crystal; symmetry; theory; optical constant n at 589 nm
actinium oxychloride; P4/nmm, tetragonal; ML-r2SCAN shifted to the HSE06 gap; 1.96
AuS8SiV5; I-42d, tetragonal; ML-r2SCAN shifted to the HSE06 gap; 3.60
Cs3AsTe3; C2/m; ML-r2SCAN+rVV10 shifted to the HSE06 gap; 2.68
Au2Cl14Fr2Na2Ru; P1, triclinic; ML-r2SCAN+rVV10 shifted to the HSE06 gap; 2.12
CsAlC2H4S2O6; P-1, triclinic; ML-r2SCAN shifted to the HSE06 gap; 1.65
K3O8P2Y; C2/m, monoclinic; ML-r2SCAN shifted to the HSE06 gap; 1.63
RbAu(IO3)4; P1; ML-r2SCAN shifted to the HSE06 gap; 2.09
Pb(SO4)(TeO3); P21/c; ML-r2SCAN+rVV10 shifted to the HSE06 gap; 1.96
strontium chromate(VI); P2_1/c, monoclinic; ML-r2SCAN shifted to the HSE06 gap; 2.10
H8O14Se12Sr2; P-1, triclinic; ML-r2SCAN+rVV10 shifted to the HSE06 gap; 2.02
Mg30ZnCrO32; P4/mmm; ML-r2SCAN+U shifted to the HSE06 gap; 1.71
O8RaV2Zr; P-3, trigonal; ML-r2SCAN shifted to the HSE06 gap; 1.98
Ti2AsVCl6; P-3m1; ML-r2SCAN+U+rVV10 shifted to the HSE06 gap; 2.26
K2O12RbRe3; P2_1/c, monoclinic; ML-r2SCAN shifted to the HSE06 gap; 1.89
As2Cs2HgRb2; Ima2, orthorhombic; ML-r2SCAN+rVV10 shifted to the HSE06 gap; 3.04
Br2H18N2P14Pd; P-1, triclinic; ML-r2SCAN+rVV10 shifted to the HSE06 gap; 2.31
CaB3O(PO4)3; P21/m; ML-r2SCAN+U shifted to the HSE06 gap; 1.61
Nd3Ag4H8C6N2Cl14; C2/m, monoclinic; ML-r2SCAN+rVV10 shifted to the HSE06 gap; 1.91
S3TaTeTl3; R3m, rhombohedral; ML-r2SCAN shifted to the HSE06 gap+SOC; 3.24
silver iron oxide; Pmna, orthorhombic; ML-r2SCAN shifted to the HSE06 gap; 2.69
Sr3AlP3; P-1; ML-r2SCAN+rVV10 shifted to the HSE06 gap; 3.11
K3MoF6; Fm-3m; ML-r2SCAN+U shifted to the HSE06 gap; 1.45
Cl8Mg3Rb2; C2/m, monoclinic; ML-r2SCAN shifted to the HSE06 gap+SOC; 1.63
AgCrS4Ti; P2, monoclinic; ML-r2SCAN shifted to the HSE06 gap; 3.77